Estimates only: a machine-learned model predicted what each named method would give, and no value below is a calculation or measurement. Some random noise has been added.

For the E_b (neutral pair from neutral constituents, isolated defects minus complex) of the Ni-Cl pair (Ni_Si–Cl_Si) in Si, ML-predicted HSE06 hybrid DFT yields about 1.9 eV.
For yttrium replacing zirconium neighboring yttrium replacing hafnium in ZrHfO4 (Pc, an ordered alloy), the binding energy (positive if they attract) (between neutral defects) expected from ML-predicted HSE06 hybrid DFT is 0.5 eV.
When Ir (111) on Pt-terminated delafossite-type PtCoO2 (0001) with aluminum at 0.14 monolayer coverage where the two meet (remark: not checked against measurements) is treated with ML-predicted r2SCAN meta-GGA, the work of separation after relaxation is 4.2 J/m2.
As for the S(N)–Au(i) center in wurtzite gallium nitride (P63mc), the binding energy (positive if they attract) (between neutral defects) with ML-predicted HSE06 hybrid DFT comes out at about 2.0 eV.
When the H_i defect at an interface site in the Be/Si (110) stack (remark: an idealized interface) is treated with ML-predicted r2SCAN meta-GGA, the bulk-to-interface segregation energy is -1.3 eV.
The ML-predicted HSE06 hybrid DFT prediction for the Eb (positive if bound) for neutral pair from neutral constituents of Ag on Ge's site next to interstitial Cu in diamond-cubic Ge (Fd-3m) is 1.1 eV.
Method: ML-predicted r2SCAN meta-GGA; property: work of separation (relaxed separated slabs minus the joined interface, per unit area, with the impurity on its preferred side); structure: Co (0001) on TaN (110) (rock salt type) with hydrogen at 12.9 atoms per nm² between them (remark: not checked against measurements); value: 2.37 J/m2.
Q: What is the ML-predicted r²SCAN+rVV10 work of separation (relaxed, with the impurity staying on whichever surface gives the lower energy) for a film of Ru (0001) on rutile-type SnO2 (110) with 12.4 atoms/nm² of hydrogen at the interface (remark: this method failed a lab check: a work of adhesion's change between two substrates)? A: 1.1 J/m2.
The ML-predicted HSE06 hybrid DFT number for the binding energy of the added interstitial of Si containing one hafnium atom in an interstitial position attached to the P4V cluster (remark: all defects neutral) is 2.8 eV.
With the ML-predicted r2SCAN meta-GGA functional, the interfacial dopant segregation energy for arsenic substituting for Si at the junction of Re (hcp) and Si (001) (remark: an idealized interface) works out to -0.84 eV.
At the ML-predicted r2SCAN meta-GGA level, the interfacial dopant segregation energy for the niobium interstitial at an interface site in the NbH2/Si (110) stack (remark: an idealized interface) is -2.45 eV.
ML-predicted HSE06 hybrid DFT | a defect pair of C incorporated on the Si sublattice and Ga incorporated on the Si sublattice (C_Si–Ga_Si) in zincblende Si0.5Ge0.5 (an ordered alloy) | complex binding energy for neutral pair from neutral constituents (> 0 is attractive) | 0.1 eV
The table lists the ML-predicted r²SCAN+rVV10 relaxed adhesion energy (work per area to split the interface, minimized over which surface keeps the impurity) for In (101) bonded to CrB-type NbB (010) with phosphorus at an areal density of 2.6 nm^-2 in between (remark: this method has passed no lab check, and failed one on pairs that react) as 2.1 J/m2.
The segregation energy (minimum dopant energy over interface sites minus its energy within the semiconductor) obtained with ML-predicted r2SCAN meta-GGA for a substitutional sulfur atom at the interface between Pt and Si (001) (remark: an idealized interface) is -2.31 eV.
Our ML-predicted HSE06 hybrid DFT estimate of the total neutral-cluster binding energy for a vacant site bordered by two S and two Al in substitutional positions in diamond-cubic germanium is about 5.3 eV.
If ML-predicted HSE06 hybrid DFT is used for C on Zn's site next to interstitial Al in zinc-blende ZnS (F-43m), the resulting complex binding energy (neutral pair from neutral constituents, > 0 is attractive) is about 4.6 eV.
The ML-predicted r2SCAN meta-GGA bulk-to-interface segregation energy for a single ruthenium interstitial where W5Si3 meets Si (111) (remark: an idealized interface) is -3.04 eV.
In the case of germanium occupying one Si site at the YIr/Si (001) interface (remark: an idealized interface), the interface segregation energy from ML-predicted r2SCAN meta-GGA is 0.0 eV.
